(101̄1) Er(OH)Se surface in P6₃mc, from the bulk band edges by ML-HSE06 hybrid DFT (remark: 4f levels left out) -> ionization potential (IP) 5.38 eV